{"formula": "junction between Al0.5625Ga0.4375As0.8125P0.1875 and SiGe (53.125% Ge) (substrate: ZnS0.25Te0.75(110))", "xc": "ML-HSE06 with spin–orbit coupling", "remark": "this method failed a lab check", "conduction band offset (Si0.46875Ge0.53125 relative to Al0.5625Ga0.4375As0.8125P0.1875) [eV]": -0.45}